Estimates from a network trained on simulations for known or invented materials (not simulated directly):

With ML-r²SCAN+rVV10, we obtain for Ti(0001) on TiN(110) (rock salt structure) (remark: this method failed a lab check) an equilibrium wetting angle θ$_{eq}$ of 35 deg.

With ML-r²SCAN+rVV10, we obtain for an In(101) coating on Ti-terminated TiB$_{2}$(0001) (aluminium diboride structure) (remark: this method failed a lab check) an equilibrium wetting angle θ$_{eq}$ of 0 deg.

Calculations on a Sn(100) coating on LaAlO$_{3}$(10$\bar{1}$4) (rhombohedral perovskite structure) with ML-r²SCAN+rVV10 (remark: this method failed a lab check) yield an equilibrium wetting angle θ$_{eq}$ of 74 deg.

With ML-r²SCAN+rVV10, we obtain for a Co(0001) coating on IrO$_{2}$(101) (rutile structure) (remark: this method failed a lab check) an equilibrium wetting angle θ$_{eq}$ of 77 deg.

With ML-r²SCAN+rVV10, we obtain for an Al$_{3}$Sc(111) coating on HfC(110) (rock salt structure) (remark: this method failed a lab check) an equilibrium wetting angle θ$_{eq}$ of 0 deg.

With ML-r²SCAN+rVV10, we obtain for a Cu(001) coating on SiO$_{2}$(100) (rutile structure) (remark: this method failed a lab check) an equilibrium wetting angle θ$_{eq}$ of 142 deg.

Calculations on an Os(0001) coating on PdSi(011) (MnP structure) with ML-r²SCAN+rVV10 (remark: this method failed a lab check) yield an equilibrium wetting angle θ$_{eq}$ of 90 deg.

With ML-r²SCAN+rVV10, we obtain for an In(101) coating on C-terminated W$_{2}$C(110) (ζ-Fe2N structure) (remark: this method failed a lab check) an equilibrium wetting angle θ$_{eq}$ of 0 deg.

Calculations on Co(0001) on Pt-ended PtCoO2(0001) (delafossite structure) with ML-r²SCAN+rVV10 (remark: this method failed a lab check) yield an equilibrium wetting angle θ$_{eq}$ of 3 deg.

With ML-r²SCAN+rVV10, we obtain for a Tl(0001) coating on NaCl(001) (rock salt structure) (remark: this method failed a lab check) an equilibrium wetting angle θ$_{eq}$ of 117 deg.

Calculations on a Ru(0001) coating on LiGaO$_{2}$(010) (β-NaFeO2 structure) with ML-r²SCAN+rVV10 (remark: this method failed a lab check) yield an equilibrium wetting angle θ$_{eq}$ of 119 deg.

Calculations on a Cu(001) coating on Zr-terminated SrZrO$_{3}$(010) (orthorhombic perovskite structure) with ML-r²SCAN+rVV10 (remark: this method failed a lab check) yield an equilibrium wetting angle θ$_{eq}$ of 112 deg.

With ML-r²SCAN+rVV10, we obtain for a K(110) coating on HfO$_{2}$(001) (baddeleyite structure) (remark: this method failed a lab check) an equilibrium wetting angle θ$_{eq}$ of 0 deg.

With ML-r²SCAN+rVV10, we obtain for Al3Sc(111) on MgWO4(−111) (wolframite structure) (remark: this method failed a lab check) an equilibrium wetting angle θ$_{eq}$ of 106 deg.

With ML-r²SCAN+rVV10, we obtain for K(110) on ThO2(110) (fluorite structure) (remark: this method failed a lab check) an equilibrium wetting angle θ$_{eq}$ of 0 deg.

Calculations on a Na(110) coating on W$_{2}$C(111) (ζ-Fe2N structure) with ML-r²SCAN+rVV10 (remark: this method failed a lab check) yield an equilibrium wetting angle θ$_{eq}$ of 0 deg.